The ML-estimated longitudinal sound velocity v_L of BaKBO3 [C2/m] is 4.85 km/s.